# Machine-learning estimates for possibly hypothetical materials

| Formula | Symmetry | Case | Method | Remark | Result |
|---|---|---|---|---|---|
| CdTe(110)/LaCuOSe(102) | - | - | ML-r²SCAN+rVV10 with HSE06 band edges | - | valence offset (film less substrate) -0.35 eV |
| KOCN | Cc | - | ML-DFT (r2SCAN) | - | hole mass 8.5 m_e |
| KLaMo2O8 | C2/m | (110) surface | ML-r²SCAN+rVV10 | - | surface energy 0.59 J/m² |
| TiSiSb | P4/nmm | Sb and Si on each other's sites, charge: 0 | ML-DFT (r2SCAN) | - | energy to exchange two nearby atoms 0.89 eV |
| amorphous Nb0.8Si0.2O2.06Hf0.23 on monolayer WSe2 | - | - | ML-r²SCAN with hybrid band edges | a learned potential made the glass; this method failed a lab check | electron barrier -0.08 eV |
| glassy silicon aluminum titanium oxynitride (Si0.64Al0.27Ti0.09O1.093N0.514) | - | - | ML-r²SCAN+rVV10 | a learned potential made the glass | Young's modulus 138 GPa |
| AuNi6Ru2 | Fmmm | - | ML-DFT (r2SCAN) | - | plasma frequency 4.38 eV |
| As2Mn15Mo3Nb10 | P21/c | - | ML-DFT (r2SCAN) | - | plasma frequency 1.43 eV |
| CoIr2S3Se | R-3m | temperature: 300 | ML-r²SCAN+rVV10 | - | mean lattice thermal conductivity with one isotope of each element at 300 K by the Boltzmann equation in r2SCAN 28.8 W/(m K) |
| CaWO4(112)/Cu3Au(111) interface | - | - | ML-r²SCAN+rVV10 with HSE06 band edges | - | electron barrier 1.51 eV |
| CCs2O3 | P21/c | - | ML-DFT (r2SCAN) | without LO-TO splitting | highest zone-center phonon 1484 cm⁻¹ |
| Al2Ge2O7 | C2/c | H at an interstitial site | an ML model of the study of a defect (r²SCAN, against HSE06's band edges) | further charges may be stable | defect's formation energy in mid-gap, under the growth that favours it 0.42 eV |
| Cl6GePd | P-31c | - | ML-r²SCAN+rVV10 | - | hole mass 9.1 m_e |
| glassy Te0.48Se0.3Ge0.22 | - | - | ML-r²SCAN with HSE06's shift | a learned potential made the glass; this method failed a lab check | estimated Tauc gap 0.90 eV |
| AgBe2O10P3 | C2/c | - | ML-DFT (r2SCAN) | - | formation energy -2.35 eV per atom |
| HgTe3Zn2 | Cmc21 | Hg monovacancy | ML-r²SCAN+rVV10 with HSE06 band edges | further charges may be stable | transition level above valence band (0/-1) 0.12 eV |
| Si4Te5 | P21/m | - | ML-DD-r²SCANH with spin-orbit coupling | - | estimated band gap 0.57 eV |
| NaNdO2 | P21/c | antisite Nd on the Na sublattice | ML-hybrid DFT (HSE06) | further charges may be stable; 4f levels left out | transition level above valence band (0/-1) 4.67 eV |
| BaYAlTiO6 | Pc | O vacancy | ML-r²SCAN with HSE06 band edges | further charges may be stable | transition level above valence band (+1/0) 3.94 eV |
| Co4IrS8(101) surface | C2/m | - | ML-r²SCAN+rVV10 | - | surface energy 0.95 J/m² |
| MgO12Rh3Sr4(211) surface | Im-3m | - | ML-r²SCAN+rVV10 | - | surface energy 1.54 J/m² |
| MoO32Pd23Sr8 | I-4m2 | - | ML-DFT (r2SCAN) | - | plasma frequency 1.41 eV |
| ML antimonene contacted by MoSi2(110) | - | - | ML-r²SCAN+rVV10 with HSE06 band edges | this method failed a lab check | electron barrier 0.72 eV |
| Pb5Te4 | I4/m | - | ML-r²SCAN, quasi-harmonic to first order | - | mean linear thermal expansion at 300 K by r2SCAN 22.4 10⁻⁶/K |